Task: estimate the ML-r2SCAN+rVV10 with HSE06 band edges result for the IrTe2/PtSe2 monolayer junction (remark: this method failed a lab check).
Answer: n-type Schottky barrier height 0.81 eV

Task: estimate the ML-r2SCAN+rVV10 with HSE06 band edges result for monolayer arsenene on Ti(10-11) (remark: this method failed a lab check).
Answer: n-type Schottky barrier height 1.26 eV

Task: estimate the ML-r2SCAN+rVV10 with HSE06 band edges result for the Ru(0001)/PdSe2 monolayer junction (remark: this method failed a lab check).
Answer: n-type Schottky barrier height 1.07 eV

Q: What does ML-r2SCAN+rVV10 with HSE06 band edges give for the Sn(101)/SnSe monolayer junction (remark: this method failed a lab check)?
A: The n-type Schottky barrier height is 0.74 eV.

Task: estimate the ML-r2SCAN+rVV10 with HSE06 band edges result for the Sb(01-12)/SnSe2 monolayer junction (remark: this method failed a lab check).
Answer: n-type Schottky barrier height 0.13 eV

Task: estimate the ML-r2SCAN+rVV10 with HSE06 band edges result for the CoSi2(110)/MoSSe monolayer (Se side down) junction (remark: this method failed a lab check).
Answer: n-type Schottky barrier height 0.82 eV

Q: What does ML-r2SCAN+rVV10 with HSE06 band edges give for monolayer PdSe2 on ZrTe2 (remark: this method failed a lab check)?
A: The n-type Schottky barrier height is 1.29 eV.

Q: What does ML-r2SCAN+rVV10 with HSE06 band edges give for the IrO2(110)/GeS monolayer junction (remark: this method failed a lab check)?
A: The n-type Schottky barrier height is 1.40 eV.

Task: estimate the ML-r2SCAN+rVV10 with HSE06 band edges result for the ZrN(100)/phosphorene monolayer junction (remark: this method failed a lab check).
Answer: n-type Schottky barrier height 0.12 eV

Q: What does ML-r2SCAN+rVV10 with HSE06 band edges give for monolayer HfSe2 on Al(100) (remark: this method failed a lab check)?
A: The n-type Schottky barrier height is 0.26 eV.

Q: What does ML-r2SCAN+rVV10 with HSE06 band edges give for monolayer h-BN on Bi(0001) (remark: this method failed a lab check)?
A: The n-type Schottky barrier height is 2.83 eV.

Task: estimate the ML-r2SCAN+rVV10 with HSE06 band edges result for the Sc(0001)/HfSe2 monolayer junction (remark: this method failed a lab check).
Answer: n-type Schottky barrier height 0.16 eV

Task: estimate the ML-r2SCAN+rVV10 with HSE06 band edges result for the Sn(100)/α-In2Se3 monolayer (octahedral In down) junction (remark: this method failed a lab check).
Answer: n-type Schottky barrier height -0.46 eV

Task: estimate the ML-r2SCAN+rVV10 with HSE06 band edges result for the CoSi2(111)/h-BN monolayer junction (remark: this method failed a lab check).
Answer: n-type Schottky barrier height 3.82 eV

Task: estimate the ML-r2SCAN+rVV10 with HSE06 band edges result for the Al(110)/MoSSe monolayer (S side down) junction (remark: this method failed a lab check).
Answer: n-type Schottky barrier height 0.27 eV

Task: estimate the ML-r2SCAN+rVV10 with HSE06 band edges result for the Sn(100)/BiOI monolayer junction (remark: this method failed a lab check).
Answer: n-type Schottky barrier height -0.34 eV

Q: What does ML-r2SCAN+rVV10 with HSE06 band edges give for the Ga(010)/antimonene monolayer junction (remark: this method failed a lab check)?
A: The n-type Schottky barrier height is 0.78 eV.

Task: estimate the ML-r2SCAN+rVV10 with HSE06 band edges result for the Al(110)/WSSe monolayer (S side down) junction (remark: this method failed a lab check).
Answer: n-type Schottky barrier height 0.31 eV

Task: estimate the ML-r2SCAN+rVV10 with HSE06 band edges result for the Cu(110)/GaS monolayer junction (remark: this method failed a lab check).
Answer: n-type Schottky barrier height 0.51 eV

Q: What does ML-r2SCAN+rVV10 with HSE06 band edges give for monolayer phosphorene on RhTe2 (remark: this method failed a lab check)?
A: The n-type Schottky barrier height is 1.08 eV.

Q: What does ML-r2SCAN+rVV10 with HSE06 band edges give for the Os(0001)/GaTe monolayer junction (remark: this method failed a lab check)?
A: The n-type Schottky barrier height is 0.74 eV.

Q: What does ML-r2SCAN+rVV10 with HSE06 band edges give for the VTe2/WSi2N4 monolayer junction (remark: this method failed a lab check)?
A: The n-type Schottky barrier height is 1.78 eV.

Q: What does ML-r2SCAN+rVV10 with HSE06 band edges give for the In(001)/ZrSe3 monolayer junction (remark: this method failed a lab check)?
A: The n-type Schottky barrier height is 0.38 eV.

Task: estimate the ML-r2SCAN+rVV10 with HSE06 band edges result for the TaC(100)/TiS3 monolayer junction (remark: this method failed a lab check).
Answer: n-type Schottky barrier height 0.10 eV